About these data: all values are estimated by a machine-learned model of the named method and are neither calculated nor measured. Some random noise has been added.

The E_b (positive if bound) for neutral defects obtained with surrogate HSE06 for P on Si's site next to Sb on Ge's site in zinc-blende SiGe (F-43m, an ordered alloy) is about 0.5 eV.
Property: relaxed film-substrate work of separation; system: Rh(001) on Ga2O3(100) (β-gallia type) with 7.1e14 atoms/cm² of F where the two meet (remark: this method failed a lab check: a work of adhesion's change between two substrates); surrogate r2SCAN+rVV10 value: 0.7 J/m2.
Question: For Cu at an interstitial site paired with a Zr substitutional on Si in zinc-blende SiGe (No. 216, an ordered alloy), what is the Eb (energy cost of separating the pair) for neutral pair from neutral constituents in surrogate HSE06? Answer: 2.2 eV.
For reference, the surrogate r²SCAN segregation energy per atom (most stable interface position minus a position inside the semiconductor) for an interstitial Ti atom located at the Si(001)/a-In0.8Nb0.2O1.7 boundary (remark: an idealized interface; a learned potential made the glass) is -2.1 eV.
Entry for C on As's site next to Te on As's site in zinc-blende AlAs (F-43m): surrogate HSE06 association energy (neutral defects, positive = bound) = 2.07 eV.
For the complex formed when interstitial Au joins a dopant-vacancy complex of composition Bi3V in diamond cubic Si, the attachment energy (one extra neutral interstitial joining a neutral cluster, positive if bound) expected from surrogate HSE06 is about 2.8 eV.
Within the surrogate HSE06 approximation, the association energy (positive if bound) for neutral defects for a pair made of aluminum incorporated on the silicon sublattice and strontium incorporated on the silicon sublattice in zircon-type O$_4$SiZr takes the value 0.7 eV.
The value we adopt for the surrogate HSE06 interstitial detachment energy (cost of moving the added interstitial far from the cluster, all species neutral) of the SeV complex in silicon (Si) after capturing the Nb_i defect is 3.25 eV.
In this work, the E_bind (neutral defects, energy released on pairing) for the magnesium-zirconium pair (Mg_{Mo}–Zrᵢ) in molybdenite (MoS₂) (P6₃/mmc) at the surrogate HSE06 level is 2.36 eV.
Question: For a fluorine–silver defect pair (F(Ge)–Ag(i)) in α-Ge, what is the pair binding energy (energy released on pairing) for neutral pair from neutral constituents in surrogate HSE06? Answer: about 2.0 eV.
For a system consisting of the vacancy-Ni pair (V_Ga–Ni_Ga) in wurtzite gallium nitride, the surrogate HSE06 binding energy (positive if they attract) (between neutral defects) is about 0.9 eV.
Entry for Pd(001) bonded to wolframite-structured InTaO4(-111) with 9.8e14 Cl atoms per square centimetre in between (remark: this method failed a lab check: a work of adhesion's change between two substrates): surrogate r2SCAN+rVV10 relaxed separation work (lower of the values for leaving the impurity on the film or on the substrate) = 0.5 J/m2.
The table lists the surrogate HSE06 neutral-interstitial binding energy for a single Ta interstitial bound to a vacancy whose nearest neighbours include four Sn in α-germanium as 2.11 eV.
[surrogate HSE06] The pairing energy for neutral defects (isolated defects minus complex) for the Cu_Zn–Pd_Zn pair in ZnTe is 1.8 eV.
Density functional theory with surrogate r²SCAN puts the relaxed work of separation for RuAl(110) on ζ-Fe2N-structured W2C(111) with S at a coverage of 0.79 ML between them (remark: not checked against measurements) at about 2.0 J/m2.
